Estimates for ideal, clean interfaces

With surrogate r2SCAN+rVV10, we obtain for Re (0001) in contact with B-terminated ScB2 (0001) (remark: this method has passed no lab check, and failed one on pairs that react) an interfacial cleavage energy of 6.16 J/m².

With surrogate r2SCAN+rVV10, we obtain for the Im-3m Na (110)/P63mc CdS (11-20) interface (remark: this method failed a lab check: work of separation) a work of separation (WoS) of 0.85 J/m².